Ag₃Ga in P6̄m2, (112̄0) surface
functional: ML-r²SCAN+rVV10
work function: 4.38 eV

GaAs/Al0.375Ga0.625As0.75Sb0.25 on GaAs(001)
functional: ML-HSE06 + spin-orbit coupling
remark: this method failed a lab check
CBO (Al₀.₃₇₅Ga₀.₆₂₅As₀.₇₅Sb₀.₂₅ − GaAs): 0.32 eV